These calculated values have been blurred a little, so none is exact.

Method: approximate r2SCAN+rVV10 with HSE06 band edges; property: electron barrier from CaSnF6 into Ca4As2O; structure: I4/mmm Ca4As2O(103) on R-3 CaSnF6(11-20); value: about 1.0 eV.
Our approximate HSE06 estimate of the metastable (−5/−6) transition level above the valence band for a substitutional silicon impurity at the hafnium site paired with a substitutional nitrogen impurity at the oxygen site in o-hafnium dioxide (Pca2_1) (remark: N_O–Si_Hf(-6) may not be converged; some electrons of N_O–Si_Hf(-6) may be the host's own) is 5.46 eV.
Method: approximate r²SCAN; property: energy barrier for three-dimensional migration; structure: interstitial palladium diffusion in yttrium(III) oxide (Ia-3, bixbyite, q = 0); value: 0.31 eV.
Q: What is the approximate HSE06 E_bind ((Ca_Ga–v_Ga)′′′ from Ca_Ga′ + v_Ga′′, energy cost of separating the pair) for a missing gallium atom paired with a substitutional calcium impurity at the gallium site in monoclinic gallia (remark: Ca_Ga–v_Ga(-3) may not be converged; Ca_Ga–v_Ga can rearrange into a lower defect; the host may rearrange around v_Ga(-2); v_Ga can rearrange into a lower defect)? A: about -0.1 eV.
For the E_seg relative to the bulk of S_Ge in the film at the a-Ti0.50Ge0.50/Ge interface (sample 2, site 7, neighbors: 4 Ti, 1 Ge), approximate r2SCAN (Ansatz, on VASP's structure) yields -3.20 eV.
For Al on Y's site next to Hf on Y's site in cubic Y2O3 (Ia-3), the E_bind ((Al_Y–Hf_Y)^{••} from Al_Y^{•} + Hf_Y^{•}, energy cost of separating the pair) at the approximate HSE06 level of theory is about 0.07 eV.
Applied to interstitial arsenic diffusion in stannic oxide (P4_2/mnm, rutile, q = +5), approximate r²SCAN gives the upper bound on the 3D migration barrier as 1.7 eV.
Applied to chromium in gold at 800 K, approximate r²SCAN gives the E_seg,min as 0.05 eV.
Note on a substitutional hafnium impurity at the zirconium site paired with a substitutional carbon impurity at the oxygen site in monoclinic zirconium oxide: metastable (+5/+4) transition level below the conduction band with approximate HSE06 is about 2.9 eV.
Based on approximate HSE06, the E_bind ((Se_As–v_Ga)^{×} from Se_As^{•} + v_Ga′, energy cost of separating the pair) for Se on As's site next to a vacancy of Ga in zinc-blende GaAs (F-43m) (remark: v_Ga can rearrange into a lower defect) is estimated at 0.6 eV.
For the interfacial segregation energy (Si bulk reference) of interstitial Cu at the Si/Si0.75Ge0.25(001) interface (0.83 × 10¹⁴ atoms per square centimeter) (remark: the alloy is an ordered stand-in), approximate r²SCAN yields 0.0 eV.
What does approximate r²SCAN give for the band offset shift (Si0.75Ge0.25 − Si) of substitutional Sn on Ge or Si sites at the Si0.75Ge0.25/Si(001) interface (0.42 × 10¹⁴ atoms per square centimeter) (remark: the alloy is an ordered stand-in)? -0.02 eV.
Using approximate HSE06 + spin-orbit coupling, we find that the electron barrier from In0.25Ga0.75As into AlAs0.375P0.625 for the InxGa1−xAs (x = 0.25)/AlAs1−xPx (x = 0.625) heterojunction, (110) orientation, at the in-plane lattice constant of GaAs is about 0.27 eV.
When Ni3Se2(10-11) on a WSe2(0001) substrate (remark: this method failed a lab check: a barrier's change between two metals on one substrate) is treated with approximate r2SCAN+rVV10 with HSE06 band edges, the n-type Schottky barrier height is about 0.97 eV.
In approximate r²SCAN, the diffusion activation energy associated with iridium-vacancy-assisted migration of iridium-site silicon in iridium (Fm-3m, fcc) is 2.7 eV.
The table lists the approximate r2SCAN (VASP, relaxed) shift in the Schottky barrier for electrons for C_Si in the film at the a-Ni0.50Si0.50/Si interface (sample 3, site 1, neighbors: 1 Ni, 3 Si) as about -0.04 eV.
